formula	symmetry	functional	remark	result
interface between ScPt₃ and AlP(110)	-	ML-r2SCAN with HSE06 band edges	this method failed a lab check	electron barrier height 0.72 eV
CuAu(101) on RuB2(210) (ruthenium diboride structure)	-	ML-r2SCAN+rVV10	this method failed a lab check	work of separation 2.72 J m-2
Fdd2 Y₃Ge₅(010) deposited on I4̄2d CuBS₂(101)	-	ML-r2SCAN+rVV10	this method failed a lab check	work of separation 1.43 J m-2
amorphous As79Al14Ta7 oxide	-	ML-DFT-r2SCAN	a learned potential made the glass	estimated Eg including tail states 3.43 eV
strontium aluminum niobate	C2	ML-DFT-r2SCAN	-	shear modulus G 102 GPa
Mn₅Te₄S(1 5 2) slab	Imm2	ML-r2SCAN+rVV10	-	specific surface energy 0.50 J m-2
C₉H₁₉B₁₀N	P1̄	ML-r2SCAN+rVV10	-	shear modulus G 5.0 GPa
GaPO₄(011̄2) with a Ta(110) overlayer	-	ML-r2SCAN+rVV10 with HSE06 band edges	-	electron barrier height 2.31 eV